Rough figures, taken from calculations and perturbed at random

We ran approximate r2SCAN on interstitial Ca atoms in the +2 charge state in cubic BN (remark: In r2SCAN a form with the displaced host atom further from the guest, or the host further rearranged, lies up to 0.3 eV below the lowest compact form) and found that its migration barrier (in all three dimensions) is 2.18 eV. We ran approximate r2SCAN on Pd_Ru + V_Ru complex in hcp Ru and found that its kinetic barrier to long-range diffusion (in all three dimensions) is 2.31 eV. When a nearest-neighbor pair of Y replacing a Zr atom and a Ta atom occupying a Hf site in Hf0.5Zr0.5O2 in hafnia's polar orthorhombic form, with Hf and Zr in alternate (001) planes is calculated with approximate HSE06, the pair binding energy (Ta_Hf(+1) + Y_Zr(-1) → Ta_Hf–Y_Zr(0)) is 0.61 eV. We ran approximate HSE06 on interstitial F beside a F_i interstitial in wurtzite GaN [P63mc] and found that its ε(-1/-2) − E_V is 2.33 eV. We ran approximate HSE06 on the first-neighbour pair formed by a vacant Al site and substitutional Mg on the Al site in sapphire (Al2O3) (remark: Mg_Al–v_Al can rearrange into a lower defect; v_Al can rearrange into a lower defect) and found that its energy released by the reaction Mg_Al(-1) + v_Al(-1) → Mg_Al–v_Al(-2) is 0.17 eV. When migration of interstitial Mo in La2O3 [P-3m1] (hexagonal, charge +2) is calculated with approximate HSE06 (remark: The lowest form's or the saddle's largest moves, in the smaller cell and then in HSE06, add up to over 0.8 Å, so HSE06's value is less sure; If the spin changes on the way, to 2 unpaired electrons, the barrier in r2SCAN could be as low as 2.43 eV; If the spin changes on the way, to 2 unpaired electrons, the barrier in HSE06 could be as low as 2.43 eV), the diffusion barrier (within the (0 0 1) plane) is 2.62 eV. We ran approximate r2SCAN on O in interstitial configuration in charge state 0 in zinc-blende BAs and found that its long-range migration barrier (in all three dimensions) is 2.67 eV. We ran approximate HSE06 on the first-neighbour pair formed by one Ga atom in place of a host Ge atom and a single N atom replacing Ge in diamond-cubic Ge [Fd-3m] and found that its -1/-2 level, VBM-referenced is 0.46 eV. When F occupying one O site immediately neighbouring N on the O sublattice in c-In2O3 is calculated with approximate HSE06, the energy of the +1/0 transition above the valence band top is 1.61 eV. When a nearest-neighbor pair of a silicon atom occupying an yttrium site and germanium on the yttrium site in bixbyite Y2O3 is calculated with approximate HSE06, the location of ε(+3/+2) above the valence band edge is 0.93 eV. We ran approximate HSE06 on N replacing a S atom next to a V_Mo vacancy in bulk 2H-MoS2 (remark: N_S–v_Mo(-1) can rearrange into a lower defect; N_S–v_Mo can rearrange into a lower defect) and found that its binding energy (positive if they attract) (N_S(0) + v_Mo(-1) → N_S–v_Mo(-1)) is 0.46 eV. We ran approximate HSE06 on a vacancy on the O sublattice in the first coordination shell of the Nb_Zr substitutional defect in monoclinic ZrO2 and found that its (-2/-3) level measured from the valence band maximum is 5.44 eV. We ran approximate r2SCAN on migration of interstitial Ag in BeO [P63mc] (wurtzite, charge +1) (remark: In r2SCAN a form with the displaced host atom further from the guest, or the host further rearranged, lies up to 0.2 eV below the lowest compact form) and found that its diffusion barrier (within the (0 0 1) plane) is 1.01 eV. When a nearest-neighbor pair of interstitial H and a Zn vacancy in wurtzite ZnO is calculated with approximate HSE06, the binding energy for v_Zn(-2) + H_i(+1) → v_Zn–H_i(-1) is 2.55 eV. We ran approximate HSE06 on a complex of N replacing an O atom and a vacancy on the O site in β-Ga2O3 [C2/m] and found that its thermodynamic +3/+2 level above the valence band is 0.78 eV. When a missing Si atom paired with a Li_i interstitial in diamond cubic Si is calculated with approximate HSE06 (remark: the atom fills the vacancy; the host may rearrange around v_Si(-2)), the binding energy (attraction positive) for v_Si(-2) + Li_i(+1) + e⁻ → v_Si–Li_i(-2) is 1.68 eV.